Estimated by a model fitted to DFT

estimated r2SCAN+rVV10 predicts that Ce (111)/TiSi2 (001) (C49 structure) (remark: this method has passed no lab check, and failed one on pairs that react) has a work of interfacial separation per unit area of 2.7 J m⁻². estimated r2SCAN+rVV10 gives P63mc ZnO(10-10) on I41/a AgTcO4(001) an interface separation energy of 0.7 J m⁻². estimated r2SCAN+rVV10 predicts that a tetragonal TiH2 (112)/tetragonal MoO2 (101) stack has an interface separation energy of 2.4 J m⁻². estimated r2SCAN+rVV10 predicts that F-43m NiMnSb(111) on P63/mmc Mg(0001) has an interface separation energy of 2 J m⁻². estimated r2SCAN+rVV10 predicts that a tetragonal NbTe4 (110)/WC-type MoP (10-10) stack has an interface separation energy of 0.6 J m⁻². estimated r2SCAN+rVV10 predicts that a L21 Co2FeAl (111)/tetragonal VNi3 (001) stack has an interface separation energy of 5.3 J m⁻². estimated r2SCAN+rVV10 predicts that a monoclinic TaSb2 (20-1)/fcc Cu (111) stack has an interface separation energy of 2.1 J m⁻². estimated r2SCAN+rVV10 gives a fcc Rh (111)/rhombohedral NaYS2 (0001) stack (remark: this method failed a lab check: work of separation) an interface separation energy of 0.5 J m⁻². estimated r2SCAN+rVV10 gives a trigonal SiTe2 (10-10)/chalcopyrite CuBS2 (101) stack (remark: this method failed a lab check: work of separation) an interface separation energy of 0.6 J m⁻². estimated r2SCAN+rVV10 gives a C15 NdMg2 (111)/rhombohedral SmSI (0001) stack (remark: this method failed a lab check: work of separation) an interface separation energy of 0.7 J m⁻². estimated r2SCAN+rVV10 gives a cubic ScPt3 (100)/fluorite-type NiSi2 (111) stack an interface separation energy of 3.9 J m⁻². estimated r2SCAN+rVV10 predicts that Aem2 Bi2TeO5(100) on I-4 ZnIn2Se4(100) has an interface separation energy of 0.2 J m⁻². estimated r2SCAN+rVV10 predicts that a tetragonal Ti5Se4 (100)/1T'-MoTe2 (001) stack has an interface separation energy of 0.4 J m⁻². estimated r2SCAN+rVV10 predicts that P-4m2 Si3Ge(110) [diamond structure (100)] on F-43m SiGe(110) has an interface separation energy of 2.2 J m⁻². estimated r2SCAN+rVV10 gives a delafossite PtCoO2 (0001)/cubic LaB6 (111) stack an interface separation energy of 4.9 J m⁻². estimated r2SCAN+rVV10 predicts that a rock-salt ErAs (100)/cubic LaSb (100) stack has an interface separation energy of 0.9 J m⁻².